## SrBiVO5 (P-1)
ML-r2SCAN + spin-orbit coupling results
conduction-band spin splitting: 0.0 meV

## orthorhombic K₂Nb₂S₆ (Immm, No. 71)
ML-r2SCAN + spin-orbit coupling results
conduction-band spin splitting: 0.0 meV

## orthorhombic Sr₂BiAlTe₅ (Cmc2₁, No. 36)
ML-r2SCAN + spin-orbit coupling results
conduction-band spin splitting: 21.1 meV

## monoclinic KZnGaAs₂ (C2/m, No. 12)
ML-r2SCAN + spin-orbit coupling results
conduction-band spin splitting: 0.0 meV

## hexagonal InHCl₂ (P6₃/mmc, No. 194)
ML-r2SCAN + spin-orbit coupling results
conduction-band spin splitting: 0.0 meV

## orthorhombic CuPtAsS₂ (Cmc2₁, No. 36)
ML-r2SCAN + spin-orbit coupling results
conduction-band spin splitting: 33.5 meV

## C2H9AgCl2O2 (P21/c)
ML-r2SCAN + spin-orbit coupling results
conduction-band spin splitting: 0.0 meV

## monoclinic ordered RuAs₀.₅P₁.₅ (Pm, No. 6)
ML-r2SCAN + spin-orbit coupling results
conduction-band spin splitting: 12.4 meV